Surrogate-model predictions

Within ML-estimated HSE06, a complex of a Hf atom occupying a Ga site and an extra, interstitial N atom in beta-Ga2O3 in C2/m (remark: shallow levels aren't counted) is found to have a thermodynamic +2/+1 level above the valence band of 1.82 eV.
Ba on Si's site next to C on Si's site in alpha-quartz SiO2 in P3221 was studied in estimated HSE06 (remark: shallow levels aren't counted), where its 0/-1 level, VBM-referenced equals 2.65 eV.
Within ML-estimated HSE06, a complex of a Ga_N substitution and Zr replacing a Si atom in β-Si3N4 in P63/m (remark: shallow levels aren't counted) is found to have a +1/0 level relative to the VBM of 2.2 eV.
One Ni atom in an interstitial position with a single Nb atom replacing Ge as its nearest neighbour in rutile GeO2 was studied in ML-predicted HSE06 (remark: shallow levels aren't counted), where its ε(+3/+2) above the valence band maximum equals 1.48 eV.
Within ML-estimated HSE06, interstitial Cu next to interstitial Ni in rutile TiO2 (remark: shallow levels aren't counted) is found to have a transition level for +4/+3 relative to the VBM of 1.47 eV.
Ti occupying one C site as a nearest neighbour of substitutional Ti on the Si site in 4H-SiC was studied in ML-predicted HSE06 (remark: shallow levels aren't counted), where its +1/0 level, VBM-referenced equals 1.04 eV.
A Re atom occupying an Al site paired with Sc at an Al site in rhombohedral LaAlO3 was studied in estimated HSE06 (remark: shallow levels aren't counted), where its transition level above valence band (+2/+1) equals 3.02 eV.
Within surrogate HSE06, the Se_Si-Sn_Ge complex in SiGe, ordered as zinc blende (the real alloy is random) (remark: shallow levels aren't counted) is found to have a +2/+1 ionization level above the VBM of 0.47 eV.